triclinic CuMg2SO6 (P1, no. 1) was studied in ML-r²SCAN shifted to the HSE06 gap, where its direct optical absorption coefficient α at λ = 589 nm equals 0.0 per μm.
hexagonal ordered PbI1.5Br0.5 (P6_3mc, no. 186) was studied in ML-r²SCAN+rVV10 shifted to the HSE06 gap, where its direct optical absorption coefficient α at λ = 589 nm equals 0.0 per μm.
Within ML-r²SCAN shifted to the HSE06 gap, hexagonal MoAlCN (P6_3mc, no. 186) is found to have a direct optical absorption coefficient α at λ = 589 nm of 4.3 per μm.
triclinic Nd2Sb4O9 (P-1, no. 2) was studied in ML-r²SCAN shifted to the HSE06 gap, where its direct optical absorption coefficient α at λ = 589 nm equals 0.0 per μm.
triclinic C9H11CdClN6O (P-1, no. 2) was studied in ML-r²SCAN+rVV10 shifted to the HSE06 gap, where its direct optical absorption coefficient α at λ = 589 nm equals 0.0 per μm.
Within ML-r²SCAN shifted to the HSE06 gap, monoclinic BaSrSnZrO6 (P2_1, no. 4) is found to have a direct optical absorption coefficient α at λ = 589 nm of 0.0 per μm.
Within ML-r²SCAN shifted to the HSE06 gap with spin–orbit coupling, monoclinic Ca3ICl2F3 (P2/c, no. 13) is found to have a direct optical absorption coefficient α at λ = 589 nm of 0.0 per μm.
Within ML-r²SCAN shifted to the HSE06 gap, orthorhombic Na5PSe4F2 (Amm2, no. 38) is found to have a direct optical absorption coefficient α at λ = 589 nm of 0.0 per μm.
Within ML-r²SCAN+U+rVV10 shifted to the HSE06 gap, triclinic CsTlCo2Br8 (P-1, no. 2) is found to have a direct optical absorption coefficient α at λ = 589 nm of 8.3 per μm.
monoclinic Sr3GaN3 (P2_1/c, no. 14) was studied in ML-r²SCAN shifted to the HSE06 gap, where its direct optical absorption coefficient α at λ = 589 nm equals 0.0 per μm.
Within ML-r²SCAN+rVV10 shifted to the HSE06 gap, triclinic CaH5S7O3F2 (P-1, no. 2) is found to have a direct optical absorption coefficient α at λ = 589 nm of 0.0 per μm.
Within ML-r²SCAN+rVV10 shifted to the HSE06 gap, triclinic C5H8FN5O6 (P-1, no. 2) is found to have a direct optical absorption coefficient α at λ = 589 nm of 0.0 per μm.
rhombohedral Ca3MnBr8 (R-3m, no. 166) was studied in ML-r²SCAN+U+rVV10 shifted to the HSE06 gap, where its direct optical absorption coefficient α at λ = 589 nm equals 0.0 per μm.
Within ML-r²SCAN+rVV10 shifted to the HSE06 gap, monoclinic InKVS3 (C2/m, no. 12) is found to have a direct optical absorption coefficient α at λ = 589 nm of 0.7 per μm.
Within ML-r²SCAN+rVV10 shifted to the HSE06 gap, triclinic BaYAgTe4Se8 (P-1, no. 2) is found to have a direct optical absorption coefficient α at λ = 589 nm of 35.6 per μm.
Within ML-r²SCAN shifted to the HSE06 gap, orthorhombic Rb2GeTeS6 (Pna2_1, no. 33) is found to have a direct optical absorption coefficient α at λ = 589 nm of 0.0 per μm.
Rb3Cu3P2 (R-3m) was studied in ML-r²SCAN+rVV10 shifted to the HSE06 gap, where its direct optical absorption coefficient α at λ = 589 nm equals 0.5 per μm.
Within ML-r²SCAN shifted to the HSE06 gap, monoclinic Li2CaPCl (Pm, no. 6) is found to have a direct optical absorption coefficient α at λ = 589 nm of 0.0 per μm.
triclinic Cs7Hf2Tl3Br24 (P-1, no. 2) was studied in ML-r²SCAN+rVV10 shifted to the HSE06 gap, where its direct optical absorption coefficient α at λ = 589 nm equals 0.3 per μm.
Ba2Ca5B4Se13 (C2/c) was studied in ML-r²SCAN shifted to the HSE06 gap, where its direct optical absorption coefficient α at λ = 589 nm equals 0.0 per μm.
Within ML-r²SCAN+U shifted to the HSE06 gap, rhombohedral MnSi(InO3)2 (R-3, no. 148) is found to have a direct optical absorption coefficient α at λ = 589 nm of 0.0 per μm.
triclinic NaMnCl5 (P-1, no. 2) was studied in ML-r²SCAN+U+rVV10 shifted to the HSE06 gap, where its direct optical absorption coefficient α at λ = 589 nm equals 16.5 per μm.
Within ML-r²SCAN shifted to the HSE06 gap, orthorhombic ordered Mg0.75Cd0.25S (Pmn2_1, no. 31) is found to have a direct optical absorption coefficient α at λ = 589 nm of 0.0 per μm.
Within ML-r²SCAN shifted to the HSE06 gap, trigonal KAsSO6 (P312, no. 149) is found to have a direct optical absorption coefficient α at λ = 589 nm of 0.0 per μm.
Within ML-r²SCAN shifted to the HSE06 gap, tetragonal RbNPoO3F4 (P-4m2, no. 115) is found to have a direct optical absorption coefficient α at λ = 589 nm of 0.0 per μm.
Within ML-r²SCAN+U shifted to the HSE06 gap, rhombohedral Na2RbUCl6 (R3, no. 146) is found to have a direct optical absorption coefficient α at λ = 589 nm of 0.0 per μm.
NdRhSbO6 (P312) was studied in ML-r²SCAN shifted to the HSE06 gap, where its direct optical absorption coefficient α at λ = 589 nm equals 7.5 per μm.
Within ML-r²SCAN shifted to the HSE06 gap, tetragonal Na3La6TlCu2P4O22 (I4, no. 79) is found to have a direct optical absorption coefficient α at λ = 589 nm of 0.0 per μm.
Within ML-r²SCAN+rVV10 shifted to the HSE06 gap, tetragonal SrY2Te4 (I-42d, no. 122) is found to have a direct optical absorption coefficient α at λ = 589 nm of 0.9 per μm.
Within ML-r²SCAN+U shifted to the HSE06 gap, Ru(TeO)2(PO4)2 (P21/c) is found to have a direct optical absorption coefficient α at λ = 589 nm of 0.0 per μm.
Within ML-r²SCAN+U shifted to the HSE06 gap, trigonal LiAc3Co2O9 (P-3m1, no. 164) is found to have a direct optical absorption coefficient α at λ = 589 nm of 0.0 per μm.
Within ML-r²SCAN+U shifted to the HSE06 gap, triclinic Sr21O23 (P1, no. 1) is found to have a direct optical absorption coefficient α at λ = 589 nm of 0.0 per μm.